Surrogate-model predictions

ML-predicted HSE06 predicts that Mg replacing a C atom next to a Mn atom at an interstitial site in diamond (remark: shallow levels aren't counted) has a transition level above valence band (+1/0) of 2.31 eV.
estimated HSE06 gives the first-neighbour pair formed by the C-on-Al substitution and Sr at a site normally held by Al in wurtzite AlN (space group P63mc) (remark: shallow levels aren't counted) a thermodynamic charge transition level (+1/0) from the valence band of 1.14 eV.
ML-estimated HSE06 gives the S_O-Sn_Zn complex in wurtzite ZnO (remark: shallow levels aren't counted) a E(+1/0) − E_VBM of 2.46 eV.
ML-HSE06 gives one Mn atom in an interstitial position adjacent to one K atom in an interstitial position in monoclinic HfO2 (remark: shallow levels aren't counted) a position of the 0/-1 level above the VBM of 5.5 eV.
estimated HSE06 gives the In_Cu-N_O complex in cuprite (Cu2O) (remark: shallow levels aren't counted) a thermodynamic 0/-1 level above the valence band of 1.99 eV.
ML-HSE06 gives the Be_Si-Cl_i pair in orthorhombic Si2N2O (remark: shallow levels aren't counted) a transition level above valence band (+1/0) of 0.51 eV.
ML-predicted HSE06 gives K on Ge's site next to Nb on Ge's site in alpha-quartz GeO2 (space group P3121) (remark: shallow levels aren't counted) a E(+2/+1) − E_VBM of 0.96 eV.
estimated HSE06 predicts that the Ta_Ga-W_Ga complex in zinc-blende GaP (remark: shallow levels aren't counted) has a ε(+3/+2) above the valence band maximum of 0.39 eV.
surrogate HSE06 gives the nearest-neighbour configuration of F at an interstitial site and S on the Si sublattice in 4H-SiC (remark: shallow levels aren't counted) a transition level above valence band (0/-1) of 2.63 eV.
ML-HSE06 predicts that Y on Zr's site next to interstitial Cl in monoclinic ZrO2 (space group P21/c) (remark: shallow levels aren't counted) has a transition level above valence band (+1/0) of 0.77 eV.
ML-HSE06 gives Cd on Sn's site next to Ge on Sn's site in rutile SnO2 (remark: shallow levels aren't counted) a transition level for -1/-2 relative to the VBM of 1.44 eV.
ML-estimated HSE06 gives the Cu_Sr-V_Sr pair in tetragonal SrTiO3 (remark: shallow levels aren't counted) a -2/-3 charge-state transition energy above the VBM of 1.26 eV.
ML-predicted HSE06 gives a Be interstitial beside substitutional S on the O sublattice in cubic Y2O3 (space group Ia-3) (remark: shallow levels aren't counted) a transition level above valence band (0/-1) of 5.48 eV.
surrogate HSE06 predicts that C on the O sublattice and the I-on-O substitution side by side in alpha-quartz SiO2 (space group P3221) (remark: shallow levels aren't counted) has a 0/-1 level, VBM-referenced of 4.68 eV.
ML-predicted HSE06 gives Se on As's site next to Ta on Ga's site in zinc-blende GaAs (remark: shallow levels aren't counted) a thermodynamic +2/+1 level above the valence band of 0.37 eV.
surrogate HSE06 gives substitutional Ag on the Mg sublattice paired with a Mg_i interstitial in MgO (space group Fm-3m) (remark: shallow levels aren't counted) a transition level for +2/+1 relative to the VBM of 1.12 eV.